None of the values below was calculated or measured; each is a machine-learned estimate of what the named method would yield. Some random noise has been added.

The ML-estimated HSE06 data give the trapping energy (energy released when the neutral cluster binds one more neutral interstitial) for a single S interstitial attached to a cluster of two Ga substituted next to a vacancy in germanium as 4.6 eV.
As for W at an interstitial site trapped by a vacancy whose nearest neighbours include three As in Si (Fd-3m) (remark: all defects neutral), the stepwise interstitial binding energy with ML-estimated HSE06 comes out at 2.11 eV.
The short answer is that the ML-estimated HSE06 binding energy (separated minus paired, all defects neutral) for Si with C on the Si sublattice sitting right next to Sn substituting for Si is 0.49 eV.
At the ML-estimated HSE06 level, the pair binding energy (energy of the isolated neutral defects minus that of the neutral pair) for the 1NN complex of substitutional H on the Ge site with one Li atom in an interstitial position in SiGe (F-43m) is about 1.5 eV.
Density functional theory with ML-estimated HSE06 puts the defect-pair binding energy (all species neutral, positive for attraction) for a substitutional B atom in the first coordination shell of a single F interstitial in Ge (Fd-3m) at 0.6 eV.
For a vacancy whose nearest neighbours include two Se in Si (Fd-3m) with a single Ta interstitial attached (remark: all defects neutral), the interstitial-to-cluster binding energy expected from ML-estimated HSE06 is 1.4 eV.
Note that the ML-estimated HSE06 defect binding energy (pair and separate parts all uncharged, positive means bound) for Se on a host lattice site as a nearest neighbour of a substitutional Pd atom in Ge is 1.86 eV.
Next is the defect in Si made by adding an interstitial Cu atom to the SV cluster, where ML-estimated HSE06 puts the interstitial detachment energy (cost of moving the added interstitial far from the cluster, all species neutral) at about 3.4 eV.
Result for a pair of adjacent defects in SiGe, ordered as zinc blende (the real alloy is random) comprising Ca substituting for Si and La occupying one Ge site, ML-estimated HSE06 level, pair binding energy (neutral charge states, negative if unbound): 2.54 eV.
Checked the ML-estimated HSE06 binding energy (drop in energy from two distant neutral defects to one neutral pair) for the Cl_i defect paired with a single Mn atom replacing Si at nearest-neighbour distance in Si and got 0.48 eV.
Applied to substitutional H with Li on the Si sublattice as its nearest neighbour in Si (Fd-3m), ML-estimated HSE06 gives the pair binding energy (neutral charge states, negative if unbound) as about 2.4 eV.
The ML-estimated HSE06 binding energy (neutral pair relative to its separate neutral parts, positive if bound) for a substitutional Y atom immediately neighbouring the Pt interstitial in germanium is about 2.69 eV.
The value we adopt for the ML-estimated HSE06 pair binding energy (energy of the isolated neutral defects minus that of the neutral pair) of substitutional Sb and the As_Si substitutional defect in adjacent positions in the Si lattice is 0.4 eV.
In the case of a single Mg atom replacing Ge as a nearest neighbour of one Mn atom in an interstitial position in Ge (Fd-3m) (remark: all defects neutral), the pairwise binding energy from ML-estimated HSE06 is 2.1 eV.
Using ML-estimated HSE06, we find that the pair stabilization energy (energy saved by combining two neutral defects into a neutral complex) for Re on the Si sublattice paired with the Ag interstitial at nearest-neighbour distance in Si is 2.8 eV.
